A fitted model's guesses.

Within ML-r²SCAN, FeOsB (space group Ima2, orthorhombic) is found to have a cohesive energy per atom of 6.37 eV atom⁻¹.

LiSr$_2$CrF$_8$ (space group P2$_1$/c, monoclinic) was studied in ML-r²SCAN+U shifted to the HSE06 gap, where its threshold energy for direct absorption of 10 per micrometer equals 8.64 eV.